Estimated by a model fitted to DFT

YF$_3$ (010) [Pnma] with a TaNi$_2$ (112) [I4/mmm] overlayer by surrogate r2SCAN+rVV10 (remark: this method failed a lab check: work of separation) → separation work 0.9 J/m²
Y$_2$BiO$_2$ (103) [I4/mmm] with a TiSb$_2$ (101) [I4/mcm] overlayer by surrogate r2SCAN+rVV10 → separation work 1 J/m²
Mg(0001) on Nb2C(01−12) (anti-CdI2 structure) by surrogate r2SCAN+rVV10 (remark: this method has passed no lab check, and failed one on pairs that react) → ideal work of separation (W$_{sep}$) 2.3 J/m²
Bi$_2$Al$_4$O$_9$ (010) [Pbam] with a B$_{13}$C$_2$ (01$\bar{1}$2) [R$\bar{3}$m] overlayer by surrogate r2SCAN+rVV10 (remark: this method failed a lab check: work of separation) → separation work 1.2 J/m²
HfSi$_2$ (010) [Cmcm] with an Ir (110) [Fm$\bar{3}$m] overlayer by surrogate r2SCAN+rVV10 → separation work 6.3 J/m²
Mo$_3$Ga (110) [Pm$\bar{3}$n] with a Ta$_3$B$_2$ (100) [P4/mbm] overlayer by surrogate r2SCAN+rVV10 → separation work 5.4 J/m²
GaAs (111)A [F$\bar{4}$3m] with an Os (0001) [P6$_3$/mmc] overlayer by surrogate r2SCAN+rVV10 (remark: this method failed a lab check: work of separation) → separation work 2.1 J/m²
BPO$_4$ (100) [I$\bar{4}$] with a BaS$_3$ (100) [P$\bar{4}$2$_1$m] overlayer by surrogate r2SCAN+rVV10 → separation work 1 J/m²
CuAl (001) [C2/m] with a LaMg (100) [Pm$\bar{3}$m] overlayer by surrogate r2SCAN+rVV10 → separation work 2.7 J/m²
Mo (110) [Im$\bar{3}$m] with a TiAl$_3$ (112) [I4/mmm] overlayer by surrogate r2SCAN+rVV10 → separation work 4.7 J/m²
Pm-3m YB6(111) on Im-3m Na(111) by surrogate r2SCAN+rVV10 → separation work 0.9 J/m²
Cu$_3$Sn (100) [Pmmn] with an YIr$_2$ (111) [Fd$\bar{3}$m] overlayer by surrogate r2SCAN+rVV10 → separation work 3.3 J/m²
Cu$_2$CdGeSe$_4$ (001) [I$\bar{4}$2m] with a Na (100) [Im$\bar{3}$m] overlayer by surrogate r2SCAN+rVV10 (remark: this method failed a lab check: work of separation) → separation work 1.8 J/m²
P4/nmm HfSiS(001) on Pm-3m HfRu(100) by surrogate r2SCAN+rVV10 → separation work 2.5 J/m²
PtSe$_2$ (0001) [P$\bar{3}$m1] with a La (0001) [P6$_3$/mmc] overlayer by surrogate r2SCAN+rVV10 → separation work 2.1 J/m²
Fm-3m Au(100) on I4/mcm Ir3Si(001) by surrogate r2SCAN+rVV10 → separation work 3.3 J/m²